Ti4PtN2 (010) surface (space group #63) / ML-DFT-r2SCAN / surface energy: 2.42 J/m2
Ba0.5Pb0.5HfO3/Ba0.5Sr0.5ZrO3, coherently strained to (001)-oriented SrHfO3 / an ML model of a dielectric-dependent hybrid + SOC (remark: this method failed a lab check) / conduction band step from the first layer to the second layer: 0.45 eV
non-crystalline In2O3-ZnO-Ga2O3 (molar ratio 31.9:55.1:13) / ML-DFT-r2SCAN (remark: a learned potential made the glass) / static dielectric constant: 14.3
In0.75Ga0.25As0.75P0.25/In0.125Al0.5625Ga0.3125As0.625P0.375, coherently strained to (001)-oriented GaAs / ML-HSE06 + SOC (remark: this method failed a lab check) / conduction band step from the first layer to the second layer: 0.65 eV